At the ML-r²SCAN level, DyMnSi (Cmcm) shows a mean linear thermal expansion at 300 K of 11 ppm/K.
According to ML-r²SCAN+rVV10, quasi-harmonic to first order, Ga5Se7 (P-1) has a mean linear thermal expansion at 300 K by r2SCAN of 11 10⁻⁶/K.
At the ML-r²SCAN, quasi-harmonic to first order level, Ba2Ti2Mn5O11 (Fd-3m) shows a mean linear thermal expansion at 300 K by r2SCAN of 11 10⁻⁶/K.
According to ML-r²SCAN, quasi-harmonic to first order, Pd2Ge (P-62m) has a mean linear thermal expansion at 300 K by r2SCAN of 14 10⁻⁶/K.
According to ML-r²SCAN, quasi-harmonic to first order, La6Ta3In3N7 (P4/mmm) has a mean linear thermal expansion at 300 K by r2SCAN of 9 10⁻⁶/K.
At the ML-r²SCAN, quasi-harmonic to first order level, CeCaZr3N6 (P2_1/m) shows a mean linear thermal expansion at 300 K by r2SCAN of 9 10⁻⁶/K.
According to ML-r²SCAN, quasi-harmonic to first order, V7Cu4O15 (C2/m) has a mean linear thermal expansion at 300 K by r2SCAN of 8 10⁻⁶/K.
According to ML-r²SCAN, quasi-harmonic to first order, U4Co2N (Fd-3m) has a mean linear thermal expansion at 300 K by r2SCAN of 9 10⁻⁶/K.
At the ML-r²SCAN level, MnCoGe (P-3m1) shows a mean linear thermal expansion at 300 K of 16 ppm/K.
According to ML-r²SCAN, quasi-harmonic to first order, Cu2CrIn (Fm-3m) has a mean linear thermal expansion at 300 K by r2SCAN of 19 10⁻⁶/K.
At the ML-r²SCAN, quasi-harmonic to first order level, MnOsCo4 (P-1) shows a mean linear thermal expansion at 300 K by r2SCAN of 10 10⁻⁶/K.
At the ML-r²SCAN, quasi-harmonic to first order level, Y2Ga12Co9Ni (P2_1) shows a mean linear thermal expansion at 300 K by r2SCAN of 12 10⁻⁶/K.
At the ML-r²SCAN level, Sc2Bi3Au4N6 (P-1) shows a mean linear thermal expansion at 300 K of 10 ppm/K.
At the ML-r²SCAN+rVV10, quasi-harmonic to first order level, Ba3Sc2O6 (I4/mmm) shows a mean linear thermal expansion at 300 K by r2SCAN of 11 10⁻⁶/K.
At the ML-r²SCAN, quasi-harmonic to first order level, Th7MnAl4Ir21 (Pm-3m) shows a mean linear thermal expansion at 300 K by r2SCAN of 8 10⁻⁶/K.
At the ML-r²SCAN, quasi-harmonic to first order level, Na21Ag15F29 (Amm2) shows a mean linear thermal expansion at 300 K by r2SCAN of 25 10⁻⁶/K.
At the ML-r²SCAN, quasi-harmonic to first order level, CMnAl2 (Cmcm) shows a mean linear thermal expansion at 300 K by r2SCAN of 9 10⁻⁶/K.
At the ML-r²SCAN, quasi-harmonic to first order level, MgTi3N4 (Pm-3m) shows a mean linear thermal expansion at 300 K by r2SCAN of 8 10⁻⁶/K.
At the ML-r²SCAN level, Tl2Pd12Se4S (C2/m) shows a mean linear thermal expansion at 300 K of 15 ppm/K.
At the ML-r²SCAN, quasi-harmonic to first order level, TaHf2 (Immm) shows a mean linear thermal expansion at 300 K by r2SCAN of 7 10⁻⁶/K.
According to ML-r²SCAN, KBe4SbO7 (P2/m) has a mean linear thermal expansion at 300 K of 6 ppm/K.
According to ML-r²SCAN, quasi-harmonic to first order, V5B2S (I4/mcm) has a mean linear thermal expansion at 300 K by r2SCAN of 7 10⁻⁶/K.
At the ML-r²SCAN, quasi-harmonic to first order level, Sc2TiO5 (P2_1/c) shows a mean linear thermal expansion at 300 K by r2SCAN of 6 10⁻⁶/K.
According to ML-r²SCAN, InC (C2/m) has a mean linear thermal expansion at 300 K of 12 ppm/K.